Output of a DFT surrogate for real and hypothetical materials.

Q: What does ML-r2SCAN+rVV10 give for the interface between CoAl(110) and NbO(110) (remark: this method failed a lab check)?
A: The work of separation (WoS) is 3.03 J m-2.